a-(Al2O3)0.527(MgO)0.382(HfO2)0.092 by ML-r²SCAN with HSE06's shift (remark: a learned potential made the glass; this method failed a lab check) => predicted Tauc gap energy E_T 5.53 eV
amorphous Hf39B34Al27 oxide by ML-r²SCAN with HSE06's shift (remark: a learned potential made the glass; this method failed a lab check) => predicted Tauc gap energy E_T 5.92 eV
a-(SiO2)0.765(Na2O)0.077(GeO2)0.142(B2O3)0.016 by ML-r²SCAN with HSE06's shift (remark: a learned potential made the glass; this method failed a lab check) => predicted Tauc gap energy E_T 5.91 eV
amorphous Si93Sr7 oxynitride with 67% N by ML-r²SCAN with HSE06's shift (remark: a learned potential made the glass; this method failed a lab check) => predicted Tauc gap energy E_T 4.82 eV